Surrogate-model predictions for real and hypothetical materials (not calculations).

ML-r2SCAN+rVV10 run on tetragonal GeS4Si (space group I4/mcm, No. 140) finished: shear modulus = 12 GPa
ML-r²SCAN run on triclinic CuNi3O6 (copper nickel oxide) (space group P-1, No. 2) finished: plasma frequency = 1.2 eV
ML-r2SCAN+rVV10 with HSE06 band edges run on Ca2N/1L-WSe2 junction (remark: this method failed a lab check) finished: electron barrier = 0.6 eV
ML-r2SCAN and PBEsol+U run on monoclinic Ag4MnBi2S6 (silver manganese bismuth sulfide) (space group P2_1/c, No. 14) finished: static dielectric constant = 35
ML-r2SCAN+rVV10 run on Ir(111) on NiGe(011) (MnP structure) (remark: this method failed a lab check) finished: work of separation = 3.1 J/m²
ML-r²SCAN run on orthorhombic Ta3Nb3In2N12 (tantalum niobium indium nitride) (space group Cmcm, No. 63) finished: formation energy = -0.8 eV/atom
ML-r2SCAN+rVV10 run on amorphous N92Li8 oxynitride with 5% N (remark: a learned potential made the glass) finished: density = 3.3 g/cm³
ML-r2SCAN+rVV10 with HSE06 band edges run on cubic NdZn(111)/monoclinic Li3TaO4(001) stack (remark: this method failed a lab check; 4f levels left out) finished: electron barrier = 1.3 eV
ML-HSE06 run on orthorhombic EuY2Se4 (europium yttrium selenide) (space group Pnma, No. 62) finished: estimated band gap = 1.4 eV
an ML model of a dielectric-dependent hybrid+SOC run on junction between PbGeO3 and PbTi0.5Zr0.5O3 (substrate: YInO3(001)) (remark: this method failed a lab check) finished: hole barrier from the first layer into the second = -0.2 eV
ML-r2SCAN+rVV10 run on amorphous As35Sb7Te43Se15 (at.%) (remark: a learned potential made the glass) finished: Young's modulus = 19 GPa
ML-r2SCAN+rVV10 run on tetragonal Br2CaF8 (space group I422, No. 97) finished: hole mass = 9 m_e
ML-r2SCAN+rVV10 run on orthorhombic K2ZrO3 (potassium zirconium oxide) (space group Cmcm, No. 63), (110) slab finished: ionization potential = 3.8 eV
ML-r²SCAN run on SrZn2As2 (space group P-3m1), (0001) surface, from the bulk band edges finished: ionization potential = 4.6 eV
ML-RPBE run on tetragonal Pr4Cu3Sb8 (praseodymium copper antimonide) (space group P-42m, No. 111), (313) slab finished: adsorption energy of CH3 by RPBE = 0.7 eV
ML-r²SCAN run on tetragonal NaAcTa2O7 (sodium actinium tantalum oxide) (space group P4/mmm, No. 123) finished: electron effective mass = 0.5 m_e
ML-r²SCAN run on orthorhombic SSn4Te3 (001) (space group Pmn2_1, No. 31) finished: adsorption energy of F by r2SCAN = 0.0 eV
ML-r2SCAN+rVV10 with HSE06 band edges run on ZrC(100)/1L-Bi2Te3 junction (remark: this method failed a lab check) finished: electron barrier = -0.8 eV
ML-r2SCAN+rVV10 run on Cu(111)/SiO2(0001) (quartz type) interface (remark: this method failed a lab check) finished: work of separation = 0.3 J/m²
ML-r2SCAN with HSE06 band edges run on LaNbO4 (space group C2/c), F on O's site, in the growth that favours it most (remark: further charges may be stable) finished: formation energy with Fermi level in mid gap = -0.5 eV
ML-r2SCAN+D3 run on amorphous Ge37Si16Se10Te37 (remark: a learned potential made the glass) finished: formation energy = 0.1 eV/atom
ML-r²SCAN run on triclinic AuMg2RhO6 (gold magnesium rhodium oxide) (space group P1, No. 1), (001) slab finished: surface energy = 1.1 J/m2
ML-r2SCAN+rVV10 run on cubic C16I3NaSr3 (space group I-43m, No. 217) finished: bulk modulus = 82 GPa
ML-r2SCAN+rVV10 run on amorphous In60Sn26Si8Fe6 oxide (remark: a learned potential made the glass) finished: Young's modulus = 109 GPa
ML-r2SCAN+rVV10 run on bilayer YOCl (remark: this method failed a lab check) finished: work of separation = 0.27 J/m²
ML-r²SCAN run on triclinic KSrGa3P4 (potassium strontium gallium phosphide) (space group P-1, No. 2) finished: hole mass = 0.7 m_e
ML-r2SCAN+D3 run on amorphous Ge12Si14Se74 (at.%) (remark: a learned potential made the glass) finished: estimated gap without tail states = 1.9 eV
ML-r2SCAN+rVV10 run on tetragonal In(101) on a tetragonal Mn3Ga(112) substrate (remark: this method failed a lab check) finished: work of separation = 1.9 J/m²
ML-HSE06+SOC run on junction between Ga0.875Al0.125As and Al0.75In0.25As (substrate: GaAs(001)) (remark: this method failed a lab check) finished: hole barrier from the first layer into the second = 0.2 eV
ML-r2SCAN, from the Fermi surface run on trigonal Au7Mn2Pd4Pt2Zr (space group P-3m1, No. 164) finished: mean plasma frequency = 4.2 eV
ML-r2SCAN and r2SCAN+rVV10 run on triclinic Ag2BaO3SSn (space group P1, No. 1) finished: static dielectric constant = 13
ML-r2SCAN+rVV10 run on tetragonal ZnIn2SnP4 (zinc indium tin phosphide) (space group I-42m, No. 121), (101) slab finished: surface energy = 1.0 J/m2